Machine-learning estimates for materials that may not exist.

crystal  symmetry  functional  result
Dy1 N1 S2 Zr1  C2/m  ML-DFT-r2SCAN  static dielectric constant 22.2
C2/c LaNbO4(22-1) on P42/ncm AuBr(001)  -  ML-r2SCAN+rVV10 with HSE06 band edges  valence band offset E<sub>v</sub>(LaNbO<sub>4</sub>) − E<sub>v</sub>(AuBr) -1.75 eV